Li6Mg4Mn5Sn5Se20 in I-4, at 300 K by ML-r2SCAN → monoisotopic lattice thermal conductivity 2.37 W/(m K)
In0.6875Ga0.3125P/AlAs0.8125Sb0.1875 on Ge(110) by ML-HSE06 with spin–orbit coupling (remark: this method failed a lab check) → conduction band offset E_c(second layer) − E_c(first layer) -0.04 eV
a-HfSiO4 with an IrNi overlayer by ML-r2SCAN (remark: a learned potential made the glass) → unrelaxed work of adhesion 1.06 J m⁻²
beta-W, dilute Co solute by ML-r2SCAN → enthalpy of dissolution of the solute from its elemental form 0.76 eV
CeZrFe6O11 in Fd-3m by ML-r2SCAN+U → m_e* 3.9 m_0
Al0.6875Ga0.3125As/MgSe0.9375Te0.0625 heterojunction, (001) orientation, at the in-plane lattice constant of AlAs by ML-HSE06 with spin–orbit coupling (remark: this method failed a lab check) → valence band offset E_v(first layer) − E_v(second layer) 1.17 eV
strontium aluminum nitride Sr8Al3N8 in C2/m, monoclinic, neutral nitrogen monovacancy (VN), N-rich by ML-r2SCAN → energy of formation 2.15 eV
MgIrGa2 intermetallic in P21/c, monoclinic, magnesium vacancy (V_{Mg}) diffusion, path: the easiest by ML-HSE06 on a learned potential's paths → migration energy barrier 2.04 eV